Machine-learning estimates:

Calculations on the (10-17) surface plane of AgLaOS (R-3m, No. 166) (from the bulk band edges) with ML-r²SCAN+rVV10 yield a VBM depth below vacuum of 5.0 eV. With ML-DFT (PBEsol), we obtain for Cr<sub>3</sub>SbTe<sub>2</sub> (Immm, No. 71) an incompressibility of 75 GPa. With ML-r²SCAN+U, we obtain for Ca<sub>3</sub>Np<sub>2</sub>O<sub>6</sub> (C222, No. 21) an E<sub>f</sub> of -3.3 eV/atom. Calculations on LuNi5Sn (P63) with ML-DFT (r2SCAN) yield an estimated electronic band gap of 0.0 eV. With ML-hybrid DFT (HSE06), we obtain for Br<sub>12</sub>I<sub>6</sub>Na<sub>6</sub>TcTe<sub>2</sub> (R-3, No. 148) an estimated electronic band gap of 2.3 eV. Calculations on Ag<sub>2</sub>Ca<sub>4</sub>O<sub>9</sub> (P321, No. 150) with ML-DFT (r2SCAN) yield an estimated electronic band gap of 1.6 eV. Calculations on amorphous Si<sub>0.9</sub>N<sub>0.1</sub>O<sub>2.05</sub> on a SiGe substrate with ML-r²SCAN with hybrid band edges (remark: a learned potential made the glass; this method failed a lab check) yield an electron barrier from SiGe into Si<sub>0.9</sub>N<sub>0.1</sub>O<sub>2.05</sub> of 3.5 eV. Calculations on Mo<sub>2</sub>P<sub>2</sub>Sb<sub>3</sub> (Imm2, No. 44) with ML-r²SCAN+rVV10 yield an estimated electronic band gap of 0.0 eV.